Estimated by a model fitted to DFT

{"formula": "cubic ZnS(111)B covered by ZrS₂(0001)", "xc": "estimated r2SCAN+rVV10", "work of separation W_sep [J/m2]": 0.3}
{"formula": "Pbca HfO2(010) on P21/m ZrS3(001)", "xc": "estimated r2SCAN+rVV10", "work of separation W_sep [J/m2]": 0.3}
{"formula": "P63/m Nb3Te4(10-10) on F-43m BN(100)", "xc": "estimated r2SCAN+rVV10", "remark": "this method failed a lab check: work of separation", "work of separation W_sep [J/m2]": 1.7}
{"formula": "V(100) covered by NiAl(110)", "xc": "estimated r2SCAN+rVV10", "work of separation W_sep [J/m2]": 3.6}
{"formula": "F-43m InP(100) on P63/mmc InGaO3(11-20)", "xc": "estimated r2SCAN+rVV10", "work of separation W_sep [J/m2]": 1.5}
{"formula": "MnTiO₃(10-14) covered by CoGa(110)", "xc": "estimated r2SCAN+rVV10", "remark": "this method failed a lab check: work of separation", "work of separation W_sep [J/m2]": 1}
{"formula": "Pm-3m LaB6(111) on P4/mmm PdHg(101)", "xc": "estimated r2SCAN+rVV10", "work of separation W_sep [J/m2]": 1.9}
{"formula": "ZrAl₃(001) covered by PtSn₂(111)", "xc": "estimated r2SCAN+rVV10", "work of separation W_sep [J/m2]": 1.7}
{"formula": "Rh(001) deposited on N-terminated ε-Fe2N-type Ta₂N(−12−11)", "xc": "estimated r2SCAN+rVV10", "remark": "this method has passed no lab check, and failed one on pairs that react", "work of separation W_sep [J/m2]": 4.9}
{"formula": "hexagonal BN(0001) covered by TaS₂(0001)", "xc": "estimated r2SCAN+rVV10", "remark": "this method failed a lab check: work of separation", "work of separation W_sep [J/m2]": 0.4}
{"formula": "BaBr₂(001) covered by PtSi(101)", "xc": "estimated r2SCAN+rVV10", "remark": "this method failed a lab check: work of separation", "work of separation W_sep [J/m2]": 0.6}
{"formula": "Cu₃Al(021) covered by Ni₂In₃(10-10)", "xc": "estimated r2SCAN+rVV10", "work of separation W_sep [J/m2]": 3.1}
{"formula": "P63/mmc GaS(0001) on Pm-3m BaZrO3(100)", "xc": "estimated r2SCAN+rVV10", "work of separation W_sep [J/m2]": 0.4}
{"formula": "InTe(111) covered by YH₂(110)", "xc": "estimated r2SCAN+rVV10", "work of separation W_sep [J/m2]": 1.6}
{"formula": "Al(001) deposited on Ta-terminated CuAl2-type Ta₂B(001)", "xc": "estimated r2SCAN+rVV10", "remark": "this method has passed no lab check, and failed one on pairs that react", "work of separation W_sep [J/m2]": 3.7}
{"formula": "C2/m NbSb2(20-1) on Pnma PtSi(011)", "xc": "estimated r2SCAN+rVV10", "work of separation W_sep [J/m2]": 1.7}